Rough figures, taken from calculations and perturbed at random.

As for MgSe(100) [Fm-3m] on top of PbS(100) [Fm-3m], the conduction band step from the substrate to the film with approximate r2SCAN+rVV10 with HSE06 band edges comes out at 1.33 eV.
For the ε(-/2-) − Ev for a defect pair of S at the P position and a P vacancy in zinc-blende GaP (remark: S_P–v_P(-1) can rearrange into a lower defect; the host may rearrange around S_P–v_P(-1); S_P–v_P(-2) can rearrange into a lower defect; S_P–v_P can rearrange into a lower defect), the approximate HSE06 value is 1.68 eV.
For reference, the approximate HSE06 Eb (isolated defects minus complex) for neutral pair from neutral constituents for Bi on Si's site next to Bi on Si's site in diamond cubic Si (Fd-3m) is about 0.3 eV.
Going by approximate r²SCAN, the E(solute at interface) − E(solute in bulk GaAs) for zinc sitting on aluminum or gallium sites where the Al₀.₂₅Ga₀.₇₅As layer meets the underlying GaAs(001) (0.78 x 10^14 cm^-2) should be about 0.0 eV.
When a defect pair of a F interstitial defect and a F interstitial defect in diamond cubic Si is treated with approximate HSE06, the Eb (isolated defects minus complex) for n-type limit, EF = Ec is 0.82 eV.
This section concerns N vacancy in wurtzite AlN (P63mc), whose ε(-/2-) − Ev in approximate r²SCAN is 4.76 eV.
Within approximate HSE06, the Ec − ε(+/-) for a defect pair of Cl at the O position and Si at the Zr position in baddeleyite (O₂Zr) comes to about 0.6 eV.
We consider Al migration by the interstitial mechanism in SiC (F-43m, 3C, charge +3), for which the approximate r²SCAN 3D migration energy barrier Em is about 2.91 eV.
The predicted conduction band step from the bottom layer to the top layer for MoSeS on In2Se3-oct, using approximate r2SCAN+rVV10 with HSE06 band edges, is 0.74 eV.
What does approximate HSE06 give for the valence band step from Ge to GaAs of the GaAs-on-Ge(110) heterojunction? about -0.68 eV.
In the approximate r²SCAN description of C_As at the In₀.₂₅Ga₀.₇₅As/GaAs(001) interface (1.56 x 10^14 cm^-2), the E(solute at interface) − E(solute in bulk In₀.₂₅Ga₀.₇₅As) is about 0.0 eV.
